Surrogate-model predictions for known or invented materials (not calculations).

crystal & space group & theory & absorption of a small sphere in water (700 to 1350 nm) [μm²/μm³] \\
\hline
ThSc$_3$Sb$_4$ (thorium scandium antimonide) & #65 & ML-r²SCAN+rVV10 & 5.27 \\
Ba2Ag4Al3Ge & P-4m2 & ML-r2SCAN & 4.57 \\
Mg$_3$Ta$_9$Ti$_3$Pd$_4$C & #99 & ML-r2SCAN & 4.16 \\
intermetallic Sr$_2$Ca$_2$Ru & #71 & ML-r2SCAN & 8.31 \\
intermetallic Ca$_2$AgPt$_2$ & #127 & ML-r2SCAN & 6.90 \\
BaAuSn6 & P4/mmm & ML-r2SCAN & 3.66 \\
ordered Ba$_{0.75}$Ca$_{0.25}$Ga & #38 & ML-r2SCAN & 6.57 \\
Sr$_6$Ta$_4$In$_3$C$_{12}$F$_5$ & #81 & ML-r2SCAN & 6.85 \\
intermetallic Zr$_2$Zn$_{11}$ & #200 & ML-r2SCAN & 4.46 \\
MnSbS2 & P2/c & ML-r2SCAN & 7.21 \\
La$_3$TiO (lanthanum titanium oxide) & #60 & ML-r2SCAN & 4.41 \\
Mg$_4$PtN (magnesium platinum nitride) & #15 & ML-r2SCAN & 6.99 \\
La$_5$AgTe$_4$ (lanthanum silver telluride) & #139 & ML-r²SCAN+rVV10 & 14.7 \\
Pd2AlS & Pmmn & ML-r2SCAN & 6.31 \\
intermetallic Ba$_{14}$Fe$_9$Sn$_8$Rh$_{14}$ & #111 & ML-r2SCAN & 5.67 \\
Ti$_5$V$_2$As (titanium vanadium arsenide) & #140 & ML-r2SCAN & 4.45 \\
intermetallic Ta$_3$MoZn$_8$ & #156 & ML-r2SCAN & 4.53 \\
intermetallic Sr$_7$LaFe$_4$Rh$_8$ & #59 & ML-r2SCAN & 5.42 \\
NdMnN$_2$ (neodymium manganese nitride) & #122 & ML-r2SCAN & 7.91 \\
Y$_{14}$Bi$_3$Se$_7$ (yttrium bismuth selenide) & #63 & ML-r2SCAN & 8.23 \\
Sc6O2Ge & Immm & ML-r2SCAN & 6.25 \\
intermetallic La$_2$PdSn$_2$ & #12 & ML-r2SCAN & 5.66 \\
BaHfTi$_3$Ga$_2$Ag$_3$ & #6 & ML-r2SCAN & 4.79 \\
Sr$_2$Pd$_4$Y$_3$Sb (strontium palladium yttrium antimonide) & #115 & ML-r²SCAN+rVV10 & 7.10 \\